formula  functional  remark  Young's modulus [GPa]
melt-quenched amorphous Si19Te14.3O66.7  ML-r²SCAN+rVV10  a learned potential made the glass  54
melt-quenched amorphous AsTeSe (atomic ratio As:Te:Se = 6:16:78)  ML-r²SCAN+rVV10  a learned potential made the glass  13
melt-quenched amorphous SiSbTeSe (atomic ratio Si:Sb:Te:Se = 12:6:80:2)  ML-r²SCAN+rVV10  a learned potential made the glass  18
melt-quenched amorphous FeAlB (atomic ratio Fe:Al:B = 44:10:46)  ML-DFT (r2SCAN)  a learned potential made the glass; the modulus is about 15% above a fully relaxed glass's  223
amorphous La45C33Ti12P10 oxide  ML-r²SCAN+rVV10  a learned potential made the glass  67
melt-quenched amorphous La31.9Sr10.1O58  ML-r²SCAN+rVV10  a learned potential made the glass  66
melt-quenched amorphous Si–Al–O–N (25.6 at.% Si, 15.7 at.% Al, 26.4 at.% O and 32.3 at.% N)  ML-r²SCAN+rVV10  a learned potential made the glass  186
melt-quenched amorphous Si18.4Ta8.9Nb2.8B1.6O68.4  ML-r²SCAN+rVV10  a learned potential made the glass  65
melt-quenched amorphous Si–Y–Ca–O–N (25.6 at.% Si, 7.6 at.% Y, 6.8 at.% Ca, 40.8 at.% O and 19.2 at.% N)  ML-r²SCAN+rVV10  a learned potential made the glass  109
melt-quenched amorphous Si–Al–O–N (22.6 at.% Si, 19.3 at.% Al, 26.2 at.% O and 32 at.% N)  ML-r²SCAN+rVV10  a learned potential made the glass  189
melt-quenched amorphous GeSbTe (atomic ratio Ge:Sb:Te = 45:16:39)  ML-r²SCAN+rVV10  a learned potential made the glass  33
melt-quenched amorphous Ta22.6Al6.7Nb1.2O69.5  ML-r²SCAN+rVV10  a learned potential made the glass  93
melt-quenched amorphous OH (atomic ratio O:H = 95:5, density 2.408 g/cm³)  ML-r²SCAN+rVV10  a learned potential made the glass  121
melt-quenched amorphous Ti14.9Zr14.2Ba6.4O64.5  ML-r²SCAN+rVV10  a learned potential made the glass  99
melt-quenched amorphous LaGeSiAs (atomic ratio La:Ge:Si:As = 35:22:18:25)  ML-r²SCAN+rVV10  a learned potential made the glass  55
melt-quenched amorphous GaGeTe (atomic ratio Ga:Ge:Te = 5:42:53)  ML-r²SCAN+rVV10  a learned potential made the glass  28
amorphous Si65H35 at 2.253 g/cm³  ML-r²SCAN+rVV10  a learned potential made the glass  94
melt-quenched amorphous Ta18Nb5.7P4.9O71.4  ML-r²SCAN+rVV10  a learned potential made the glass  77
melt-quenched amorphous B26.9Na9.6Zn9.1O54.3  ML-r²SCAN+rVV10  a learned potential made the glass  44
melt-quenched amorphous SiB0.42C0.58 (density 2.551 g/cm³)  ML-r²SCAN+rVV10  a learned potential made the glass  196
a-FeSiBC (atomic ratio Fe:Si:B:C = 69:7:14:10)  ML-DFT (r2SCAN)  a learned potential made the glass; the modulus is about 15% above a fully relaxed glass's  183
melt-quenched amorphous Te23.8Bi6.9Hf1.7Si2.1O65.5  ML-r²SCAN+rVV10  a learned potential made the glass  46
amorphous H51W32Ni9N8 at 2.344 g/cm³  ML-r²SCAN+rVV10  a learned potential made the glass  211
amorphous Si27As29S44  ML-r²SCAN+rVV10  a learned potential made the glass  17